compound, space group, theory, remark, result
tetragonal NbPd3(101)/hexagonal LaSeF(10-12) stack, -, ML-r2SCAN+rVV10 with HSE06 band edges, this method failed a lab check, electron injection barrier 0.17 eV
monoclinic ScAl3N4(010) [wurtzite (11-20)] covered by trigonal CaSb2O6(10-12), -, ML-r2SCAN+rVV10 with HSE06 band edges, -, valence band discontinuity ΔEv (positive if higher in CaSb2O6) -2.10 eV
"YxBi1−xScO3 (x = 0.5)/Ba0.5Ca0.5Zr0.25Hf0.75O3 heterojunction, strained to KTaO3 (001)", -, an ML model of a dielectric-dependent hybrid with spin–orbit coupling, this method failed a lab check, valence band discontinuity ΔEv (positive if higher in Y0.5Bi0.5ScO3) 1.45 eV
VBiCaO5, P-1, ML-HSE06, -, predicted Eg 4.08 eV